formula; method; remark; work of separation (WoS) [J/m^2]
P63/mmc NbSe2(0001) on I-42d CuGaSe2(110); ML-r2SCAN+rVV10; this method failed a lab check; 0.28
monoclinic NbSb2 (20-1)/orthorhombic Sr2Si (100) interface; ML-r2SCAN+rVV10; this method failed a lab check; 1.23